Source of all values: a machine-learned model estimating the named method's output, not calculations or measurements. Some random noise has been added.

Note that the ML-predicted HSE06 E_bind (positive if bound) for neutral defects for the sodium-antimony pair (Na(i)–Sb(Zn)) in zinc(II) oxide (ZnO) is about 0.8 eV.
What does ML-predicted HSE06 give for the E_bind (energy released on pairing) for neutral defects of an As_Ge-Y_Ge pair in zincblende SiGe (ordered arrangement of the alloy atoms)? 1.43 eV.
The ML-predicted HSE06 binding energy (positive if they attract) (between neutral defects) for the Sc-Se pair (Sc(i)–Se(O)) in magnesium oxide is about 1.0 eV.
We report the ML-predicted HSE06 binding energy (positive if they attract) (between neutral defects) for the Ga_Si–In_Ge center in zinc-blende SiGe (F-43m, No. 216, alloy in an ordered configuration) as about 0.6 eV.
Note that the ML-predicted HSE06 incremental binding energy (separate cluster and interstitial minus the combined complex, all neutral) for an interstitial Zn atom bound to a monovacancy with four P substituted in its first shell in diamond-cubic germanium is 3.92 eV.
